At the ML-r²SCAN+rVV10 level, tetragonal BaSr<sub>5</sub>Te<sub>6</sub> (P4/n, #85) shows a hole effective mass of 0.67 m₀.
At the ML-r²SCAN+rVV10 level, C2/c Nb2O5(100) on C2/c Y2SiO5(11-1) (remark: this method failed a lab check) shows a work of interfacial separation of 1.39 J/m2.